{"compound": "glassy Ge₄₆Si₇Te₃₄Se₁₃", "method": "ML-r²SCAN+D3", "remark": "a learned potential made the glass", "form. energy [eV per atom]": 0.0}
{"compound": "lithium technetium oxide Li₃TcO₃", "space_group": "P4/mcc", "method": "ML-DFT (r2SCAN)", "effective mass (holes) [mₑ]": 6}
{"compound": "cadmium zinc technetium telluride Cd₁₂Zn₃TcTe₁₆", "space_group": "I-43m", "method": "ML-r²SCAN+rVV10", "bulk elastic modulus [GPa]": 44}
{"compound": "glassy (SiO₂)₀.₆₃(La₂O₃)₀.₂₈₁(P₂O₅)₀.₀₈₉", "method": "ML-r²SCAN+rVV10", "remark": "a learned potential made the glass", "energy of formation from the elements [eV per atom]": -3.3}
{"compound": "amorphous SiO₂/HfO₂ with a mixed-oxide dipole layer (75% Th, 25% Bi)", "method": "ML-DFT (r2SCAN)", "remark": "a learned potential made the glass; this method failed a lab check; the HfO2 is largely crystalline", "threshold-voltage change (ΔV_TH) [V]": -0.51}
{"compound": "Be/AlGaAs₂(001) Schottky junction", "method": "ML-DFT (r2SCAN)", "γ_int [J/m^2]": 1.6}
{"compound": "Sb", "space_group": "R-3m", "system": "dilute O solute", "method": "ML-r²SCAN+rVV10", "solution energy relative to the elemental solute [eV]": -0.1}
{"compound": "glassy Ge₃₈Si₁₇Sb₃₂Se₁₃", "method": "ML-r²SCAN+rVV10", "remark": "a learned potential made the glass", "Young's modulus [GPa]": 50}
{"compound": "Fe₄SbPd₅", "space_group": "P31m", "method": "ML-DFT (r2SCAN)", "plasma energy ħω_p [eV]": 4.5}
{"compound": "glassy (La₂O₃)₀.₅(Al₂O₃)₀.₂₅₄(GeO₂)₀.₂₄₆", "method": "ML-r²SCAN with HSE06's shift", "remark": "a learned potential made the glass; this method failed a lab check", "estimated optical band gap (Tauc) [eV]": 5.4}
{"compound": "rhodium indium silicide RhIn₂Si₂", "space_group": "C2/m", "method": "ML-DFT (r2SCAN)", "plasma energy ħω_p [eV]": 4.8}
{"compound": "Ti4FeOs", "space_group": "C2/m", "system": "(21-1) surface", "method": "ML-DFT (r2SCAN)", "electron work function [eV]": 3.8}